Estimated by a model fitted to DFT

Ca(110)/AlN(11-20) interface by estimated r2SCAN+rVV10 (remark: this method failed a lab check: work of separation) → work of interfacial separation 1.5 J/m²
CdGeAs2(110)/LaVO4(010) interface by estimated r2SCAN+rVV10 → work of interfacial separation 0.7 J/m²
interface between Al(111) and Sr-ended SrZrO3(101) by estimated r2SCAN+rVV10 (remark: this method failed a lab check: a work of adhesion's change between two substrates) → work of separation (WoS) 1.2 J/m²
Fm-3m Rh(100) on Pm-3m VRh3(100) by estimated r2SCAN+rVV10 → work of interfacial separation 6.8 J/m²
interface between Ag(001) and MoO3(100) by estimated r2SCAN+rVV10 (remark: this method failed a lab check: a work of adhesion's change between two substrates) → work of separation (WoS) 0.9 J/m²
GaSb(110)/Ca2PI(10-14) interface by estimated r2SCAN+rVV10 → work of interfacial separation 0.5 J/m²
V6Si5(010)/Hf2Te(100) interface by estimated r2SCAN+rVV10 → work of interfacial separation 2.4 J/m²
CrSb(0001)/cubic C(111) interface by estimated r2SCAN+rVV10 (remark: this method failed a lab check: work of separation) → work of interfacial separation 4 J/m²